Estimates, from a fitted model

Each compound, then its ML-estimated band gap [eV]
Nb$_{2}$Tl$_{4}$S$_{10.95}$Te$_{0.05}$: 1.75
MnBSbO6: 1.99
R3 Ni$_{6}$Hg$_{3}$S$_{12}$As$_{4}$: 1.25
CaBiSO: 1.33
C2 Gd$_{0.14}$Bi$_{6.86}$O$_{5}$F$_{11}$: 4.17
NaHgC$_{3}$O$_{3}$N$_{3}$: 3.87
Cu$_{3}$NbO$_{1.3}$Se$_{2.7}$: 2.05
I$\bar{4}$2m CdO$_{4}$TeZn$_{2}$: 2.67
Cs$_{2}$AgBi$_{0.78}$Sb$_{0.22}$Br$_{6}$: 2.14
Cs$_{7}$MnGaSe$_{6}$: 2.50
GaP$_{0.75}$Sb$_{0.25}$: 1.76
P6$_{3}$/mmc SrMn$_{2}$Ru$_{4}$O$_{11}$: 0.20
S$_{1.9305}$BrO$_{0.0195}$: 2.36
Ta$_{6}$Mn$_{3}$Pb$_{10}$O$_{28}$: 2.67
CaEr$_{2}$ZnO$_{5}$: 4.78
InSb$_{0.21}$As$_{0.79}$: 0.21
Nd$_{0.81}$Ce$_{0.19}$O$_{1.75}$: 3.11
Cs$_{2}$HfBr$_{6}$: 4.20
Bi$_{1.68}$Sb$_{0.32}$Te$_{3}$: 0.15
As$_{7.9}$P$_{0.1}$Se$_{9}$: 1.84
KSbMoO$_{6}$: 3.04
Ba$_{0.96}$Mn$_{2}$Cd$_{0.04}$Sb$_{2}$: 0.40
P3$_{2}$21 Fe$_{6}$SnTe$_{10}$: 0.11
K$_{2}$CdCl$_{4}$: 5.09